Surrogate-model predictions for materials that may not exist (not simulated directly).

Within ML-r2SCAN meta-GGA, Rb2Ba2Ni [Cmmm] is found to have an electronic density of states at the Fermi level N(EF) of 0.644 per eV per atom.